Estimates, from a fitted model

Columns: ML-estimated Young modulus [GPa]; ML-estimated hardness [HV]
Ba₃Ir(SiN)₃, 85, 571
V₇F₄, 146, 669
CaCoN₀.₉₅O₀.₀₅, 139, 692
Hf₀.₂₈Zr₀.₇₂B₂ (P6/mmm), 525, 2048
Ti₃C, 189, 843
Fe₀.₆₉Ni₀.₃₁, 146, 202
Ho2ZnGe2, 144, 527
Y₀.₀₂₇Ti₀.₅₁₃Ta₀.₂₂V₀.₂₄C, 468, 3346
Yb₂Dy₂Er₂Ge₆Te₂₁, 42.1, 177
LiYCuSe₃, 55, 194
Ta₂AlO, 252, 1121
VTeMo, 113, 363
Ge(ReB)₂, 353, 1488
Hf₇Nb₃C₇N₃, 464, 2579
C₀.₉₉₇₅F₀.₀₀₂₅, 1128, 9881
Os₀.₄Ir₀.₆, 589, 440
Pt0.7Rh0.3, 234, 85
AuTi4Al8, 189, 618
RuSi₂Tm, 181, 751
Nb₂.₈Mn₀.₂, 96, 221
Zr₃Zn₃N (Fd3̄m), 202, 890
V₅NdO₁₄, 70, 562
MgSiSr, 79, 332
Mn₂B₂Au, 224, 878